Machine-learning estimates, not calculations

{"compound": "β-Si3N4", "system": "Ba on Si's site next to Sn on Si's site", "method": "estimated HSE06", "remark": "shallow levels aren't counted", "transition level for 0/-1 relative to the VBM [eV]": 1.98}
{"compound": "α-quartz SiO2", "system": "Sr replacing a Si atom next to Zr substituting for Si", "method": "ML-predicted HSE06", "binding energy for E_F pinned at mid-gap [eV]": 0.1}
{"compound": "monoclinic HfO2", "system": "complex of the Ag-on-Hf substitution and the Se-on-O substitution at nearest-neighbour separation", "method": "estimated HSE06", "remark": "shallow levels aren't counted", "+3/+1 level relative to the VBM [eV]": 1.4}
{"compound": "4H-SiC", "system": "V_Si defect immediately neighbouring P occupying one Si site", "method": "ML-estimated HSE06", "energy released by the reaction P_Si(+1) + v_Si(-4) → P_Si–v_Si(-3) [eV]": 1.92}
{"compound": "β-Ga2O3", "space_group": "C2/m", "system": "nearest-neighbor pair of Y substituting for Ga and Mo replacing a Ga atom", "method": "surrogate HSE06", "binding energy for Mo_Ga(+2) + Y_Ga(0) → Mo_Ga–Y_Ga(+2) [eV]": 0.03}
{"compound": "wurtzite GaN", "space_group": "P63mc", "system": "nearest-neighbour configuration of the Mn_i defect and Zr occupying one Ga site", "method": "ML-HSE06", "remark": "shallow levels aren't counted", "transition level above valence band (+1/0) [eV]": 3.12}
{"compound": "AlAs", "space_group": "F-43m", "system": "B_Al–V_Al complex carrying total charge -3, zinc-blende", "method": "ML-predicted HSE06", "migration energy [eV]": 2.31}
{"compound": "germanium", "system": "one Te atom in place of a host Ge atom with one S atom in place of a host Ge atom as its nearest neighbour", "method": "estimated HSE06", "remark": "shallow levels aren't counted", "location of ε(+2/0) above the valence band edge [eV]": 0.65}